Estimates, from a fitted model

# ML-estimated energy gap [eV]
GaSb0.01P0.99 = 2.2
RbI$_{0.8}$Ga$_{0.2}$Cl$_2$ = 2.5
P$_2$S$_3$ = 3.1
ScSb(FeO$_3$)$_2$ = 1.9
Rb$_2$Ga$_2$As$_{0.12}$P$_{1.88}$S$_9$ [Pmn2$_1$, no. 31] = 3.2
Cs$_5$Na$_6$(BO$_2$)$_{11}$ = 5.6
Rb$_3$Ta$_{0.8}$Nb$_{1.2}$AsS$_{11}$ [Cc, no. 9] = 2.0
FeTe$_2$C$_2$N$_2$ = 2.5
CsY$_{0.25}$Sm$_{0.75}$ZnTe$_3$ = 1.7
NaGdAl$_4$S$_8$ = 3.4
Sr$_{0.9}$Ca$_{0.1}$B$_6$ = 1.3
Ba$_3$B$_2$(SbO$_4$)$_4$ = 3.6
Ba(MgN)$_2$ = 2.3
KGdZnTe$_3$ = 2.0
CsTaS$_2$O$_7$ = 4.4
Rb$_3$Cd$_2$Cl$_7$ = 4.9